Values estimated by a neural network (not simulated directly):

SrSc4Fe (Pmma) | ML-r²SCAN | enthalpy of formation: 0.10 eV per atom
IrGa on AlN(10-10) | ML-r²SCAN | areal energy density of the interface: 1.79 J m-2
Ca2N/monolayer HfS2 junction | ML-r2SCAN+rVV10 with HSE06 band edges (remark: this method failed a lab check) | electron injection barrier: 0.17 eV
Mg3Al2Si3O12 (Ia-3d), Li on Mg's site | ML-r2SCAN with HSE06 band edges (remark: further charges may be stable) | (-/0) defect level above the top of the valence band: 1.61 eV
HfTaHN (P4/nmm) | ML-r²SCAN | enthalpy of formation: -0.99 eV per atom
Sc2MgTi (P4/mmm) | ML-r²SCAN | unscreened plasma frequency: 2.42 eV
CaCu2SiS4 (I-42m) | ML-r2SCANh (remark: without LO-TO splitting) | highest phonon wavenumber at q = 0 (without LO–TO splitting): 518 cm⁻¹
melt-quenched amorphous AsS (atomic ratio As:S = 61:39) | ML-r2SCAN+D3 (remark: a learned potential made the glass) | formation energy: 0.02 eV per atom
Si12H14As4O5 (P-1) | ML-r2SCAN+rVV10 | CBM effective mass: 1.71 m_0
Ima2 Ba2In2O5(100)/Fm-3m Cu(100) interface | ML-r2SCAN+rVV10 (remark: this method failed a lab check) | work of separation (WoS): 2.10 J m-2
Y3O4F (C2/m) | ML-r²SCAN | CBM effective mass: 0.99 m_0
Cs6Bi4O9 (P-1) | ML-PBE0 (remark: without LO-TO splitting) | highest phonon wavenumber at q = 0 (without LO–TO splitting): 668 cm⁻¹
P4/nmm ZrSiS(001)/P-3m1 La2O3(0001) interface | ML-r2SCAN+rVV10 (remark: this method failed a lab check) | work of separation (WoS): 0.58 J m-2
NRh3Ge2 (P-3m1), (01-12) slab | ML-r²SCAN | work function φ: 4.75 eV
CuCaMn3O8 (Cm) | ML-HSE | predicted band gap: 2.60 eV
Cu2Al2Se3S (C2), Si on Al's site, in the growth that favours it most | ML-r2SCAN with HSE06 band edges (remark: further charges may be stable) | formation energy (EF = Eg/2): 0.98 eV
CuAuS4 (P2/c) | ML-r²SCAN (remark: without LO-TO splitting) | highest phonon wavenumber at q = 0 (without LO–TO splitting): 450 cm⁻¹
DyRh3O6 (C2/m) | ML-HSE (remark: 4f levels left out) | predicted band gap: 3.45 eV
P42/mnm RuO2(100)/R-3 ZnSnF6(01-12) interface, coincidence cell 2 | ML-r2SCAN+rVV10 (remark: this method failed a lab check) | work of separation (WoS): 1.05 J m-2
Cs7Ta7SiF46 (R3c) | ML-G0W0 with spin-orbit coupling | predicted band gap: 10.58 eV
SbP3O9 (C2221), S replacing P | ML-r2SCAN with HSE06 band edges (remark: further charges may be stable) | (0/+) defect level above the top of the valence band: 3.09 eV
largely disordered Hf3Pd on top of amorphous Al2O3 | ML-r²SCAN (remark: a learned potential made the glass) | unrelaxed work of separation: 4.07 J m-2
non-crystalline Si0.87Al0.07Ti0.06O1.965 | ML-r²SCAN (remark: a learned potential made the glass) | formation energy: -2.94 eV per atom
bilayer CrAsS4 | ML-r2SCAN+rVV10 (remark: this method failed a lab check) | reversible work of separation per unit interface area: 0.263 J m-2
zinc pyrophosphate (Zn2P2O7) (C2/c), Sn replacing O | ML-HSE (remark: further charges may be stable) | (-/0) defect level above the top of the valence band: 3.83 eV
Pd3Pt3Pb2Si (P-42m), (001) slab | ML-r²SCAN | specific surface energy: 0.86 J m-2
LiSrCuGeSe4 (I-4), (310) slab, from the bulk band edges | ML-HSE | IP: 5.60 eV
FeB4/4H-SiC(0001) Schottky junction | ML-r²SCAN | areal energy density of the interface: 1.87 J m-2
melt-quenched amorphous Al–Zr–O–N (26.7 at.% Al, 15 at.% Zr, 34.4 at.% O and 23.9 at.% N) | ML-r2SCAN+rVV10 (remark: a learned potential made the glass) | Young's modulus E: 163 GPa
Y2Ni2Zn (Immm), (112) slab | ML-r²SCAN | r2SCAN-calculated nitrogen adsorption energy ΔE_N: -1.25 eV
Li15V5Co9O36 (C2/m) | ML-r2SCAN+U | predicted band gap: 0.83 eV
F-43m ThNiSn(110)/P21/c LaTaO4(001) interface | ML-r2SCAN+rVV10 with HSE06 band edges | Ev(ThNiSn) - Ev(LaTaO4): 3.93 eV